Output of a DFT surrogate for materials that may not exist.

amorphous Ti-Al-O (cation ratio Ti:Al = 63:37) by ML-r2SCAN+rVV10 (remark: a learned potential made the glass) -> ΔE_form -3.3 eV atom⁻¹
amorphous Al-Hf-Y-O (cation ratio Al:Hf:Y = 65:18:17) by ML-r2SCAN+rVV10 (remark: a learned potential made the glass) -> ΔE_form -3.4 eV atom⁻¹
amorphous Ti-doped Nb₂O₅ (22 cation % Ti) by ML-r2SCAN+rVV10 (remark: a learned potential made the glass) -> ΔE_form -2.9 eV atom⁻¹
amorphous Al56Zr42Nb2 oxide by ML-r2SCAN+rVV10 (remark: a learned potential made the glass) -> ΔE_form -3.4 eV atom⁻¹
amorphous Ta-Al-Ti-O (cation ratio Ta:Al:Ti = 37:33:30) by ML-r2SCAN+rVV10 (remark: a learned potential made the glass) -> ΔE_form -3.2 eV atom⁻¹
amorphous B70Mg15Si15 oxide by ML-r2SCAN+rVV10 (remark: a learned potential made the glass) -> ΔE_form -2.7 eV atom⁻¹
amorphous Ni55Al45 oxynitride with 11% N by ML-r2SCAN+rVV10 (remark: a learned potential made the glass) -> ΔE_form -2.2 eV atom⁻¹
amorphous Al₃₃.₆B₁₀.₆O₃₄.₆N₂₁.₂ by ML-r2SCAN+rVV10 (remark: a learned potential made the glass) -> ΔE_form -2.3 eV atom⁻¹